Machine-learning estimates, not calculations

Within ML-predicted HSE06 hybrid DFT, the Be_Si–Pd_C pair in 3C-silicon carbide (F-43m) (remark: shallow levels aren't counted) is found to have an ε(0/-) − Ev of 1.77 eV.

Within ML-predicted HSE06 hybrid DFT, the Zr_Zn–Va_Zn pair in sphalerite (zinc sulphide) (remark: shallow levels aren't counted) is found to have an ε(0/-) − Ev of 3.07 eV.